ML estimates for materials that may not exist (not simulated directly):

1. CaLiO(111) slab (P4/nmm, No. 129): ML-GGA-PBEsol surface formation energy 0.6 J/m²
2. Pb$_2$Se$_3$ (C2/c, No. 15): ML-r2SCAN and r2SCAN+rVV10 static k value 51